Estimates for ideal, clean interfaces

{"formula": "CuPd(110)/N-terminated tungsten carbide-structured TaN(10−12)", "xc": "ML-predicted r2SCAN+rVV10", "remark": "this method has passed no lab check, and failed one on pairs that react", "interfacial cleavage energy [J/m²]": 2.14}
{"formula": "AgMg(110)/MgB2(10−11)", "xc": "ML-predicted r2SCAN+rVV10", "remark": "this method has passed no lab check, and failed one on pairs that react", "interfacial cleavage energy [J/m²]": 1.81}
{"formula": "P63/mmc Co(10-11) on Fm-3m GeTe(100)", "xc": "ML-predicted r2SCAN+rVV10", "remark": "this method failed a lab check: work of separation", "work of separation (WoS) [J/m²]": 2.21}
{"formula": "hexagonal NbSi2(10-10) covered by cubic YbIn(100)", "xc": "ML-predicted r2SCAN+rVV10", "work of separation (WoS) [J/m²]": 2.41}